Estimates for ideal, clean interfaces

Formula & Functional & Remark & Work of separation [J/m²] \\
\hline
film of Na2Se(111) [Fm-3m] on MgO2H2(0001) [P-3m1] & ML-predicted r2SCAN+rVV10 & - & 0.42 \\
Y2Si2O7(111)–Cr(110) interface & ML-predicted r2SCAN+rVV10 & this method failed a lab check: a work of adhesion's change between two substrates & 1.58 \\
P6/mmm NdGa2(10-12) on Pnma SrHfO3(010) & ML-predicted r2SCAN+rVV10 & this method failed a lab check: work of separation & 1.78 \\
AlN(10−10)–Fe(110) interface & ML-predicted r2SCAN+rVV10 & this method failed its lab check & 2.49 \\
Pb-terminated PbTiO3(100)–Co(0001) interface & ML-predicted r2SCAN+rVV10 & this method failed a lab check: a work of adhesion's change between two substrates & 0.98 \\
film of LiCl(100) [Fm-3m] on Cu2ZnSnSe4(001) [I-4] & ML-predicted r2SCAN+rVV10 & - & 0.34 \\
P4/mmm BaNb4O6(001) on Pm-3m VTc(110) & ML-predicted r2SCAN+rVV10 & - & 1.97 \\
P63/mmc Re(0001) on Pnma Nb2C(100) & ML-predicted r2SCAN+rVV10 & - & 3.96 \\
film of AgCd2GaS4(100) [Pmn21] on BaCl2(100) [Pnma] & ML-predicted r2SCAN+rVV10 & - & 0.65 \\
film of Mo5Ge3(110) [I4/mcm] on Mo3Te4(10-11) [R-3] & ML-predicted r2SCAN+rVV10 & - & 1.92 \\
film of Cu3Al(100) [Pmmn] on Ti2GaN(0001) [P63/mmc] & ML-predicted r2SCAN+rVV10 & - & 4.3 \\
film of ZrMo2(110) [Fd-3m] on La2TiO5(001) [Pnma] & ML-predicted r2SCAN+rVV10 & this method failed a lab check: work of separation & 2.4 \\
Pm-3m ScAl3(100) on P4/nmm ZrS(001) & ML-predicted r2SCAN+rVV10 & - & 0.96 \\
Fm-3m TaN(100) on Fd-3m C(111) & ML-predicted r2SCAN+rVV10 & this method failed a lab check: work of separation & 5.25 \\
film of NiGe(011) [Pnma] on Pd2Si(10-10) [P-62m] & ML-predicted r2SCAN+rVV10 & - & 2.65 \\
Fm-3m NiSi2(110) on Pnma GeSe(001) & ML-predicted r2SCAN+rVV10 & this method failed a lab check: work of separation & 0.7 \\